Machine-learning estimates for possibly hypothetical materials (not simulated directly):

Compound	Method	Remark	Result
GaN/In0.0625Al0.0625Ga0.875N on AlN(0001)	ML-HSE06 + SOC	this method failed a lab check	barrier height for electrons going from GaN to In<sub>0.0625</sub>Al<sub>0.0625</sub>Ga<sub>0.875</sub>N -0.14 eV
Mg0.25Zn0.75O/In0.1875Al0.125Ga0.6875N on GaN(10−10)	ML-HSE06 + SOC	this method failed a lab check	barrier height for electrons going from Mg<sub>0.25</sub>Zn<sub>0.75</sub>O to In<sub>0.1875</sub>Al<sub>0.125</sub>Ga<sub>0.6875</sub>N -0.30 eV
junction between Al<sub>0.25</sub>Ga<sub>0.75</sub>As<sub>0.9375</sub>P<sub>0.0625</sub> and Al<sub>0.8125</sub>Ga<sub>0.1875</sub>As<sub>0.25</sub>Sb<sub>0.75</sub>, strained to Ge (110)	ML-HSE06 + SOC	this method failed a lab check	barrier height for electrons going from Al<sub>0.25</sub>Ga<sub>0.75</sub>As<sub>0.9375</sub>P<sub>0.0625</sub> to Al<sub>0.8125</sub>Ga<sub>0.1875</sub>As<sub>0.25</sub>Sb<sub>0.75</sub> -0.32 eV
junction between ZnO and In<sub>x</sub>Al<sub>1−x</sub>N (x = 0.0625), strained to GaN (10−10)	ML-HSE06 + SOC	this method failed a lab check	barrier height for electrons going from ZnO to In<sub>0.0625</sub>Al<sub>0.9375</sub>N 1.22 eV
junction between ZnS<sub>1−x</sub>Te<sub>x</sub> (x = 0.6875) and In<sub>0.625</sub>Al<sub>0.0625</sub>Ga<sub>0.3125</sub>As<sub>0.75</sub>Sb<sub>0.25</sub>, strained to InP (001)	ML-HSE06 + SOC	this method failed a lab check	barrier height for electrons going from ZnS<sub>0.3125</sub>Te<sub>0.6875</sub> to In<sub>0.625</sub>Al<sub>0.0625</sub>Ga<sub>0.3125</sub>As<sub>0.75</sub>Sb<sub>0.25</sub> -0.86 eV
junction between InP<sub>1−x</sub>Sb<sub>x</sub> (x = 0.125) and In<sub>x</sub>Al<sub>1−x</sub>As (x = 0.4375), strained to MgSe (110)	ML-HSE06 + SOC	this method failed a lab check	barrier height for electrons going from InP<sub>0.875</sub>Sb<sub>0.125</sub> to In<sub>0.4375</sub>Al<sub>0.5625</sub>As 0.34 eV
junction between ZnS<sub>1−x</sub>Te<sub>x</sub> (x = 0.5) and Al<sub>0.4375</sub>Ga<sub>0.5625</sub>As<sub>0.75</sub>P<sub>0.25</sub>, strained to In<sub>0.6875</sub>Al<sub>0.3125</sub>P (110)	ML-HSE06 + SOC	this method failed a lab check	barrier height for electrons going from ZnS<sub>0.5</sub>Te<sub>0.5</sub> to Al<sub>0.4375</sub>Ga<sub>0.5625</sub>As<sub>0.75</sub>P<sub>0.25</sub> -0.10 eV
junction between Cd<sub>x</sub>Zn<sub>1−x</sub>O (x = 0.1875) and Mg<sub>x</sub>Zn<sub>1−x</sub>O (x = 0.1875), strained to GaN (0001)	ML-HSE06 + SOC	this method failed a lab check	barrier height for electrons going from Cd<sub>0.1875</sub>Zn<sub>0.8125</sub>O to Mg<sub>0.1875</sub>Zn<sub>0.8125</sub>O 0.71 eV
junction between In<sub>x</sub>Ga<sub>1−x</sub>As (x = 0.1875) and AlAs, strained to Al<sub>0.875</sub>Ga<sub>0.125</sub>As (001)	ML-HSE06 + SOC	this method failed a lab check	barrier height for electrons going from In<sub>0.1875</sub>Ga<sub>0.8125</sub>As to AlAs 0.31 eV
junction between In<sub>x</sub>Al<sub>1−x</sub>P (x = 0.8125) and Zn<sub>x</sub>Cd<sub>1−x</sub>Te (x = 0.5625), strained to Al<sub>0.9375</sub>Ga<sub>0.0625</sub>As (110)	ML-HSE06 + SOC	this method failed a lab check	barrier height for electrons going from In<sub>0.8125</sub>Al<sub>0.1875</sub>P to Zn<sub>0.5625</sub>Cd<sub>0.4375</sub>Te 0.08 eV
AlN/In0.125Al0.625Ga0.25N on GaN(10−10)	ML-HSE06 + SOC	this method failed a lab check	barrier height for electrons going from AlN to In<sub>0.125</sub>Al<sub>0.625</sub>Ga<sub>0.25</sub>N -0.95 eV
In0.4375Al0.5625As0.75P0.25/In0.0625Ga0.9375As0.875P0.125 on AlAs(001)	ML-HSE06 + SOC	this method failed a lab check	barrier height for electrons going from In<sub>0.4375</sub>Al<sub>0.5625</sub>As<sub>0.75</sub>P<sub>0.25</sub> to In<sub>0.0625</sub>Ga<sub>0.9375</sub>As<sub>0.875</sub>P<sub>0.125</sub> -0.27 eV
In0.1875Al0.75Ga0.0625N/In0.125Al0.75Ga0.125N on GaN(0001)	ML-HSE06 + SOC	this method failed a lab check	barrier height for electrons going from In<sub>0.1875</sub>Al<sub>0.75</sub>Ga<sub>0.0625</sub>N to In<sub>0.125</sub>Al<sub>0.75</sub>Ga<sub>0.125</sub>N 0.20 eV
junction between In<sub>0.5625</sub>Al<sub>0.0625</sub>Ga<sub>0.375</sub>As and ZnSe, strained to Ge (110)	ML-HSE06 + SOC	this method failed a lab check	barrier height for electrons going from In<sub>0.5625</sub>Al<sub>0.0625</sub>Ga<sub>0.375</sub>As to ZnSe 0.38 eV
junction between Hg<sub>0.0625</sub>Zn<sub>0.625</sub>Cd<sub>0.3125</sub>S and In<sub>0.4375</sub>Ga<sub>0.5625</sub>As<sub>0.3125</sub>P<sub>0.6875</sub>, strained to ZnSe<sub>0.5</sub>Te<sub>0.5</sub> (001)	ML-HSE06 + SOC	this method failed a lab check	barrier height for electrons going from Hg<sub>0.0625</sub>Zn<sub>0.625</sub>Cd<sub>0.3125</sub>S to In<sub>0.4375</sub>Ga<sub>0.5625</sub>As<sub>0.3125</sub>P<sub>0.6875</sub> 0.03 eV
junction between Al<sub>0.9375</sub>Ga<sub>0.0625</sub>As<sub>0.1875</sub>P<sub>0.8125</sub> and GaAs<sub>1−x</sub>Sb<sub>x</sub> (x = 0.25), strained to InAs (110)	ML-HSE06 + SOC	this method failed a lab check	barrier height for electrons going from Al<sub>0.9375</sub>Ga<sub>0.0625</sub>As<sub>0.1875</sub>P<sub>0.8125</sub> to GaAs<sub>0.75</sub>Sb<sub>0.25</sub> -0.33 eV